ML estimates for materials that may not exist (not first-principles results).

Rh4AlSi3 (rhodium aluminum silicide) [R3, No. 146]
functional: ML-r2SCAN, quasi-harmonic to first order
r2SCAN-calculated average linear thermal expansivity at T = 300 K: 8.6 ppm/°C

SrMnIn2SiGe [R3m, No. 160]
functional: ML-r2SCAN
average linear thermal expansion coefficient at 300 K: 15.2 ppm/°C

Zr-Rh-Ga compound Zr6RhGa2 [R-3m, No. 166]
functional: ML-r2SCAN, quasi-harmonic to first order
r2SCAN-calculated average linear thermal expansivity at T = 300 K: 9.0 ppm/°C

Mo5N3 [P63/mmc]
functional: ML-r2SCAN
average linear thermal expansion coefficient at 300 K: 5.5 ppm/°C

Ni6Co3S8 [Imm2]
functional: ML-r2SCAN+rVV10, quasi-harmonic to first order
r2SCAN-calculated average linear thermal expansivity at T = 300 K: 8.4 ppm/°C

Rh-Sn-Be compound Rh6Sn5Be2 [P-62m, No. 189]
functional: ML-r2SCAN
average linear thermal expansion coefficient at 300 K: 10.2 ppm/°C

FeSi8Ni7O24 [P21/c]
functional: ML-r2SCAN+U
average linear thermal expansion coefficient at 300 K: 6.9 ppm/°C

Cr [P63/mmc, No. 194]
functional: ML-r2SCAN, quasi-harmonic to first order
r2SCAN-calculated average linear thermal expansivity at T = 300 K: 10.0 ppm/°C

FeGaAs2 (iron gallium arsenide) [I-42d, No. 122]
functional: ML-r2SCAN+rVV10
average linear thermal expansion coefficient at 300 K: 5.6 ppm/°C

YTa10Ge4 (yttrium tantalum germanide) [I41/amd, No. 141]
functional: ML-r2SCAN, quasi-harmonic to first order
r2SCAN-calculated average linear thermal expansivity at T = 300 K: 6.8 ppm/°C

Mn2Au3 [P4132]
functional: ML-r2SCAN
average linear thermal expansion coefficient at 300 K: 16.0 ppm/°C

Pd2SnLu2 [Cmmm]
functional: ML-r2SCAN
average linear thermal expansion coefficient at 300 K: 12.8 ppm/°C